Estimated by a model fitted to DFT

ML-predicted HSE06 run on C-type Y₂O₃, Lu_{Y}-Lu_{Y} pair finished: binding energy (Lu_{Y}[−] + Lu_{Y}[0] -> (Lu_{Y}-Lu_{Y})[−], positive = bound) = 0.12 eV
surrogate HSE06 run on wurtzite AlN in P63mc, Fe on Al's site next to Ga on Al's site finished: binding energy (Fe_{Al}[+] + Ga_{Al}[0] -> (Fe_{Al}-Ga_{Al})[+], positive = bound) = 0 eV
estimated HSE06 run on C in Fd3̄m, Liᵢ-F_{C} pair finished: binding energy (F_{C}[0] + Liᵢ[+] -> (F_{C}-Liᵢ)[+], positive = bound) = 2.55 eV
estimated HSE06 run on zincblende ZnSe, Oᵢ-Hᵢ pair finished: binding energy (Hᵢ[+] + Oᵢ[0] -> (Hᵢ-Oᵢ)[+], positive = bound) = 0.47 eV
surrogate HSE06 run on theta-Al2O3 in C2/m, interstitial K next to interstitial N finished: binding energy (Kᵢ[+] + Nᵢ[0] -> (Kᵢ-Nᵢ)[+], positive = bound) = 0.26 eV
ML-HSE06 run on wurtzite GaN in P6₃mc, v_{N}-v_{N} pair finished: binding energy (v_{N}[+] + v_{N}[3+] -> (v_{N}-v_{N})[4+], positive = bound) = -0.88 eV
estimated HSE06 run on 4H-SiC in P63mc, Cl on C's site next to interstitial Be finished: binding energy (Cl_{C}[3+] + Beᵢ[0] -> (Cl_{C}-Beᵢ)[3+], positive = bound) = 0.66 eV
ML-predicted HSE06 run on zincblende SiGe, Si_{Ge}-H_{Ge} pair, an ordered alloy finished: binding energy (Fermi energy at mid-gap, positive = bound) = 0.38 eV
estimated HSE06 run on alpha-quartz GeO2 in P3121, F on O's site next to interstitial Fe finished: binding energy (F_{O}[−] + Feᵢ[0] -> (F_{O}-Feᵢ)[−], positive = bound) = 0.66 eV
estimated HSE06 run on zincblende GaSb in F4̄3m, Crᵢ-B_{Ga} pair finished: binding energy (B_{Ga}[0] + Crᵢ[0] -> (B_{Ga}-Crᵢ)[0], positive = bound) = 0.2 eV
ML-HSE06 run on α-SnO in P4/nmm, Clᵢ-v_{O} pair finished: binding energy (v_{O}[0] + Clᵢ[+] -> (v_{O}-Clᵢ)[+], positive = bound) = 1.38 eV
ML-HSE06 run on InGaZnO4 in P2/m, Mg on Zn's site next to Zr on Ga's site, an ordered alloy finished: binding energy (Fermi energy at mid-gap, positive = bound) = 0.06 eV